Estimated by a model fitted to DFT

Q: What does ML-HSE give for a pair made of an In dopant on a Ga site and a Si dopant on a Ga site in GaAs (gallium(III) arsenide)?
A: The binding energy (positive if they attract) (Fermi level at the conduction band's bottom) is 0.02 eV.

Task: estimate the ML-predicted HSE result for a pair made of a C dopant on an O site and a Sb dopant on an In site in c-indium sesquioxide (remark: shallow levels aren't counted).
Answer: transition level below conduction band (+1/0) 0.27 eV